All values below are estimates from a machine-learned model of what the named method would give, not calculations or measurements. Some random noise has been added.

The table lists the ML-r²SCAN interfacial work of separation (both surfaces relaxed, impurity retained by the one that binds it more strongly) for a film of Sn(100) on Mo2N(101) with S impurities at 2.6e14 cm⁻² at the interface (remark: not checked against measurements) as 0.6 J/m².
Checked the ML-HSE06 binding energy (positive if they attract) (between neutral defects) for the Cu-Ru pair (Cu(i)–Ru(i)) in boron nitride (BN) (F-43m) and got 1.99 eV.
The interfacial segregation energy obtained with ML-r²SCAN for substitutional C on the Si site at the WSi2 (MoSi2 type)/Si(001) interface (remark: an idealized interface) is about 0.4 eV.
For an added Sc atom on top of the layer next to In on the Te sublattice in MoTe2 monolayer, ML-HSE06 gives the association energy (energy released on pairing, with all species neutral) as 1.80 eV.
In the ML-HSE06 description of C on Ge's site next to Ni on Ge's site in diamond-cubic Ge (Fd-3m), the pair binding energy (positive means attraction) for neutral pair from neutral constituents is about 0.1 eV.
ML-r²SCAN predicts the interface segregation energy for an extra Al atom between lattice sites placed at the Ni3Ge-on-Si(111) interface (remark: an idealized interface) to be -2.6 eV.
Turning to a defect pair of an aluminum monovacancy and silver at the aluminum position in AlN, the ML-HSE06 Eb (> 0 is attractive) for neutral defects amounts to about 1.2 eV.
For the Cr(110)/Y2O3(110) stack with 3.8 S atoms per square nanometre between the layers (remark: this method failed a lab check: a work of adhesion's change between two substrates), the ML-r2SCAN+rVV10 separation energy per unit area (after relaxation, impurity kept on the side that minimizes the energy) is 0.8 J/m².
In ML-r2SCAN+rVV10, the relaxed interfacial work of separation associated with an overlayer of W(110) on B-terminated ScB2(11-21) with an amount of H equivalent to 1/4 ML at the buried interface (remark: this method has passed no lab check, and failed one on pairs that react) is 4.4 J/m².
Property: film-substrate work of separation (including relaxation, with the impurity remaining on the surface where it is more stable); system: Y2SiO5(001) coated with Co(0001), with S impurities at 3.1e14 cm⁻² at the boundary (remark: this method failed a lab check: a work of adhesion's change between two substrates); ML-r2SCAN+rVV10 value: 1.0 J/m².
ML-r²SCAN predicts the dopant segregation energy for C at a site normally held by Si in the interfacial region of Zr5Si3/Si(111) (remark: an idealized interface) to be -1.3 eV.
We consider a V_O-Na_Ti pair in anatase TiO2, for which the ML-HSE06 pairing energy (neutral defects, > 0 is attractive) is about 5.2 eV.
With exchange and correlation described by ML-r²SCAN, the relaxed separation work for the Sb(0001)-on-TiSi(210) interface carrying Ti at a dose of 2.7e14 cm^-2 (remark: not checked against measurements) is about 1.09 J/m².
We consider a pair made of a substitutional indium impurity at the hafnium site and a substitutional palladium impurity at the hafnium site in ordered Hf0.5Zr0.5O2 (Pc, ordered alloy phase), for which the ML-HSE06 binding energy of the complex (neutral defects, isolated defects minus complex) is 0.7 eV.
Result for an interstitial molybdenum atom neighboring an interstitial palladium atom (Mo_{i}–Pd_{i}) in 3C-carborundum, ML-HSE06 level, pair binding energy (positive if bound) for neutral pair from neutral constituents: about 2.9 eV.
Method: ML-r²SCAN; property: bulk-to-interface transfer energy (dopant energy at the best interface site minus that in the semiconductor); structure: a single B interstitial at an interface site in the Nb3Ga/Si(111) stack (remark: an idealized interface); value: about -3.9 eV.
The ML-HSE06 value of the Eb (positive = bound) for neutral defects for F on Si's site next to vanadium on Si's site in zinc-blende SiGe (F-43m, an ordered alloy) is about 0.81 eV.
